Estimated by a model fitted to DFT

Formula; Functional; Remark; W_sep [J/m²]
film of Ru(101̄1) [P6₃/mmc] on CuSbS₂(001) [Pnma]; ML-r²SCAN+rVV10; this method failed a lab check: work of separation; 2.2
film of Ge(111) [Fd3̄m] on InP(111)B [F4̄3m]; ML-r²SCAN+rVV10; -; 1.8
film of Bi₂Ir₂O₇(110) [Fd3̄m] on La₂Zr₂O₇(110) [Fd3̄m]; ML-r²SCAN+rVV10; this method failed a lab check: work of separation; 1.3
film of WB₂(0001) [P6₃/mmc] on BN(100) [F4̄3m]; ML-r²SCAN+rVV10; this method failed a lab check: work of separation; 4.6
film of LaCu₂(0001) [P6/mmm] on AgAlTe₂(110) [I4̄2d]; ML-r²SCAN+rVV10; this method failed a lab check: work of separation; 1.5
film of YB₄(100) [P4/mbm] on V₃B₂(100) [P4/mbm]; ML-r²SCAN+rVV10; -; 3.6
4H-type SiC(112̄0) with an Ir(111) overlayer; ML-r²SCAN+rVV10; this method failed its lab check; 4.1
film of CdSe(110) [F4̄3m] on HfO₂(100) [P4₂/nmc]; ML-r²SCAN+rVV10; -; 0.7
film of NbN(101̄0) [P6̄m2] on Ta₂O₅(110) [C2/c]; ML-r²SCAN+rVV10; this method failed a lab check: work of separation; 1.1
Fe(110) on VSi2(11−21) (C40 structure); ML-r²SCAN+rVV10; this method has passed no lab check, and failed one on pairs that react; 4.3
Cmcm VB(010) on Cmcm YSi(010); ML-r²SCAN+rVV10; -; 2.7
film of W(100) [Im3̄m] on PtGe(001) [Pnma]; ML-r²SCAN+rVV10; -; 4.3
R-3m Ti5Al2C3(0001) on R-3m TlSbTe2(0001); ML-r²SCAN+rVV10; this method failed a lab check: work of separation; 2.4
film of BaAg₅(101̄0) [P6/mmm] on V₂C(111) [Pbcn]; ML-r²SCAN+rVV10; -; 2.4
Cmce KO(110) on P21/c Ca3WO6(10-1); ML-r²SCAN+rVV10; -; 0.8
P4/mmm MnIr(101) on Fd-3m LuIr2(111); ML-r²SCAN+rVV10; -; 4.6
P63/mmc Sr(10-11) on Pnma Fe3C(010); ML-r²SCAN+rVV10; -; 1.8
film of Si₃N₄(101̄0) [P6₃/m] on SrCN₂(011̄2) [R3̄m]; ML-r²SCAN+rVV10; -; 1.5
film of Co(0001) [P6₃/mmc] on RbCaF₃(100) [Pm3̄m]; ML-r²SCAN+rVV10; this method failed a lab check: work of separation; 0.5
film of Pd₃B(001) [Pnma] on Zn₂PN₃(100) [Cmc2₁]; ML-r²SCAN+rVV10; this method failed a lab check: work of separation; 1.9
LaScO₃(100) with a CuPd(110) overlayer; ML-r²SCAN+rVV10; this method failed a lab check: a work of adhesion's change between two substrates; 1.3
film of Ti₂GaC(101̄0) [P6₃/mmc] on PaN(111) [Fm3̄m]; ML-r²SCAN+rVV10; -; 2.5
W(110) on BaO-ended BaSnO3(001) (cubic perovskite structure); ML-r²SCAN+rVV10; this method failed a lab check: a work of adhesion's change between two substrates; 1.2
film of YbSi₂(101̄1) [P6/mmm] on NbIr₃(111) [Pm3̄m]; ML-r²SCAN+rVV10; -; 3.5
film of PrMg₂(100) [Fd3̄m] on PdSi(101) [Pnma]; ML-r²SCAN+rVV10; -; 2.7
Ca-terminated CaSnO₃(010) with a Li(110) overlayer; ML-r²SCAN+rVV10; this method failed a lab check: a work of adhesion's change between two substrates; 1.1
film of Ta₂Si(101) [I4/mcm] on BiVO₄(111̄) [C2/c]; ML-r²SCAN+rVV10; this method failed a lab check: work of separation; 2.1
Pnma Ni2Ge(100) on Fm-3m ZrN(100); ML-r²SCAN+rVV10; -; 2.6
film of Pd(111) [Fm3̄m] on YSi₂(001) [I4₁/amd]; ML-r²SCAN+rVV10; -; 4
film of Au(111) [Fm3̄m] on BaSe₃(001) [P4̄2₁m]; ML-r²SCAN+rVV10; this method failed a lab check: work of separation; 0.8
film of NbRh₃(100) [Pm3̄m] on ZrC(100) [Fm3̄m]; ML-r²SCAN+rVV10; -; 3.2
film of NiSi₂(111) [Fm3̄m] on Zr₃O(0001) [R3̄c]; ML-r²SCAN+rVV10; -; 3.8